Estimates, from a fitted model

For each compound: ML-estimated elastic constant C44 [gigapascals]; ML-estimated enthalpy of formation [eV per atom]; ML-estimated average volume per atom [Å³]
Re₇Sc₃ is 72 -0.29 16.89
EuCu₂Sn is 31.9 -0.38 20.0
CaClBr is 8.4 -2.57 30.0
Ni₂.₄Fe₀.₆Ga is 107 -0.29 11.81
TaNbW is 70 -0.05 17.39
NaRbTeO₄ is 20.8 -1.66 16.55
Ni₀.₁₄₈Zn₀.₅₉₂Fe₀.₁₈Mg₀.₀₈Al₂O₄ is 138 -3.04 9.55
Pd₀.₉₃Rh₀.₀₇ is 79 0.02 14.75
Cd₂Ge is 26.4 0.01 22.7